A machine-learned model estimated all of the following values to approximate the stated functional; they are not calculations or measurements. Some random noise has been added.

For a system consisting of interstitial Cl next to interstitial N in hexagonal La2O3 (P-3m1), the ML-estimated HSE06 pair binding energy for neutral pair from neutral constituents (energy cost of separating the pair) is 0.88 eV.
At the ML-estimated HSE06 level, the complex binding energy for neutral pair from neutral constituents (positive if bound) for the Cr-vacancy pair (Cr_Mo–V_S) in 2H-molybdenum disulfide is 0.8 eV.
This section concerns N on O's site next to vanadium on Be's site in wurtzite BeO (P63mc), whose binding energy Eb (isolated defects minus complex) for neutral defects in ML-estimated HSE06 is about 7.7 eV.
In this work, the binding energy E_b for neutral pair from neutral constituents (positive = bound) for a niobium–antimony defect pair (NbZn–SbO) in zinc oxide at the ML-estimated HSE06 level is 2.3 eV.
If you need the binding energy (positive if they attract) (between neutral defects) for the Mn-Co pair (Mn_Ti–Co_i) in tetragonal strontium titanate (I4/mcm), ML-estimated HSE06 gives 2.91 eV.
Density functional theory with ML-estimated HSE06 puts the Eb for neutral defects (> 0 is attractive) for tantalum in an interstitial position neighboring lithium in an interstitial position in cuprite (dicopper oxide) at 1.5 eV.
Note that the ML-estimated HSE06 binding energy for neutral pair from neutral constituents (energy released on pairing) for a defect pair of a Pt dopant on a Ga site and a F dopant on a Sb site (PtGa–FSb) in gallium antimonide is 0.5 eV.
Turning to a Zr–vacancy defect pair (Zr_Ti–V_Ti) in anatase titanium dioxide (I4_1/amd), the ML-estimated HSE06 E_b for neutral pair from neutral constituents (positive if bound) amounts to -0.4 eV.
Estimated binding energy of the complex (neutral defects, isolated defects minus complex) for the La–W complex ($\mathrm{La_{Sn}}$–$\mathrm{W_{i}}$) in α-SnO (ML-estimated HSE06): 0.3 eV.
The Eb (positive = bound) for neutral pair from neutral constituents for the (Vac_Ga–Scᵢ) defect complex in GaN (gallium nitride), according to ML-estimated HSE06, is 9.7 eV.
Applied to a vacancy of Cu next to Hf on Cu's site in Cu2O (Pn-3m), ML-estimated HSE06 gives the Eb (neutral defects, positive if bound) as 3.9 eV.
Within the ML-estimated HSE06 approximation, the E$_{b}$ (positive = bound) for neutral pair from neutral constituents for a Ni interstitial defect adjacent to a Sc interstitial defect in ZnSe (zinc selenide) takes the value 1.4 eV.
The table lists the ML-estimated HSE06 pair binding energy (> 0 is attractive) for neutral defects for Au on In's site next to W on In's site in bixbyite In2O3 (Ia-3) as 1.1 eV.
Result for Fe at the In position next to Nb at an interstitial site in CuAu-I ordered As2GaIn (ordered alloy phase), ML-estimated HSE06 level, pair binding energy (neutral pair from neutral constituents, positive = bound): 2.0 eV.
For a system consisting of interstitial Au next to interstitial Ti in CuAu-I ordered InGaAs2 (P-4m2, an ordered alloy), the ML-estimated HSE06 binding energy for neutral defects (> 0 is attractive) is 1.00 eV.
Our ML-estimated HSE06 estimate of the association energy (neutral pair from neutral constituents, > 0 is attractive) for Sr on La's site next to interstitial C in hexagonal La2O3 (P-3m1) is 1.6 eV.
For the $\mathrm{Br_{S}}$–$\mathrm{Sb_{S}}$ pair in 2H-MoS$_2$, ML-estimated HSE06 gives the association energy (positive if bound) for neutral pair from neutral constituents as 0.8 eV.
With the ML-estimated HSE06 functional, the Eb (energy cost of separating the pair) for neutral pair from neutral constituents for a complex of F incorporated on the N sublattice and an interstitial Pt atom in h-boron nitride works out to about 5.2 eV.
